Output of a DFT surrogate (not first-principles results)

compound; space group; case; method; remark; result
wurtzite-kesterite Ag2S4SiZn; -; -; ML-r²SCAN+rVV10; without LO-TO splitting; highest zone-center phonon 512 cm⁻¹
Ba8O15Pb8Se; Cm; at 300 K; ML-r²SCAN; -; isotopically pure lattice thermal conductivity 1.30 W/(m K)
Mo0.7Zr0.19Ti0.11 glass; -; -; ML-r²SCAN; a learned potential made the glass; formation energy 0.21 eV/atom
GaP0.125Sb0.875–MgS heterointerface (substrate: GaAs(110)); -; -; ML-HSE06 + spin-orbit coupling; this method failed a lab check; hole barrier from the first layer into the second 2.54 eV
R-3m PdCoO2(0001) on P63mc CdS(10-10); -; -; ML-r²SCAN+rVV10; this method failed a lab check; work of separation 2.31 J/m²
Ga8O32PTa7(021) surface; Cm; -; ML-r²SCAN; -; surface energy 0.91 J/m²
ScPd3 on Si(111), with segregated Ba; -; -; ML-r²SCAN with HSE06 band edges; this method failed a lab check; electron barrier 0.55 eV
Ag5Cl6H21O14Sr21Te2; C2/m; -; ML-r²SCAN+rVV10; -; formation energy -1.79 eV per atom
La2(C2H10N2)(SO4)4; P-1; -; ML-r²SCAN+D4; -; formation energy -1.47 eV per atom
Ge0.55Al0.45O1.775 glass; -; -; ML-r²SCAN+rVV10; a learned potential made the glass; Young's modulus 92 GPa
LuHfF7 (lutetium hafnium fluoride); P21; -; ML-HSE06; -; electronic permittivity 2.13
Sr2Ge2Sb; P4/mbm; -; ML-r²SCAN+rVV10; without LO-TO splitting; highest zone-center phonon 217 cm⁻¹
Hf4AlC5 (hafnium aluminum carbide); I4/mmm; -; ML-r²SCAN; -; bulk modulus 234 GPa
NaPt5Zn2Ga2As; P4/nmm; -; ML-r²SCAN; -; shear modulus 38.2 GPa
Al0.0625Ga0.9375As0.1875Sb0.8125–GaAs0.4375Sb0.5625 heterointerface (substrate: InAs(001)); -; -; ML-HSE06 + spin-orbit coupling; this method failed a lab check; hole barrier from the first layer into the second 0.03 eV
Ca2RuN2 (calcium ruthenium nitride); C2/m; (001) surface; ML-r²SCAN; -; work function 2.36 eV
PbS (100)/MoO3 (100) interface; -; -; ML-r²SCAN+rVV10; this method failed a lab check; work of separation 0.41 J/m²
Fe5Ru3; Im-3m; -; ML-r²SCAN, quasi-harmonic to first order; -; mean linear thermal expansion at 300 K by r2SCAN 8.6 10⁻⁶/K
Ca3S (calcium sulfide); R32; -; ML-r²SCAN, quasi-harmonic to first order; -; mean linear thermal expansion at 300 K by r2SCAN 17.0 10⁻⁶/K
Ge0.32As0.06Te0.24S0.38 glass; -; -; ML-r²SCAN+rVV10; a learned potential made the glass; density 4.02 g/cm³
In0.4375Al0.375Ga0.1875As–ZnSe0.875Te0.125 heterointerface (substrate: InP(001)); -; -; ML-HSE06 + spin-orbit coupling; this method failed a lab check; electron barrier from the first layer into the second 0.21 eV
AlAs–Al0.6875Ga0.3125As0.5625P0.4375 heterointerface (substrate: GaAs(001)); -; -; ML-HSE06 + spin-orbit coupling; this method failed a lab check; hole barrier from the first layer into the second -0.04 eV
Mg3Al2Ga2Sb4P2; P-1; Co on Al's site; an ML model of the study of a defect (r²SCAN+rVV10, against HSE06's band edges); further charges may be stable; defect's formation energy in mid-gap, under the growth that favours it 2.00 eV
Ba2La4Y3Ge6; C2/m; -; ML-r²SCAN; -; estimated band gap 0.00 eV